A fitted model's guesses for materials that may not exist (not simulated directly).

ML-r2SCAN with HSE06 band edges run on Sn on BP(001) (remark: this method failed a lab check) finished: ΦBn = 1.02 eV
ML-DFT (r2SCAN) run on I1 Na2 O6 Sc1 in R-3 finished: formation enthalpy = -1.82 eV atom⁻¹
ML-DFT (r2SCAN) run on Hf36 N19 in C2/m finished: formation enthalpy = -1.37 eV atom⁻¹
ML-hybrid DFT (HSE06) run on Al1 Mo4 N5 in I4/mmm finished: predicted energy band gap = 0.00 eV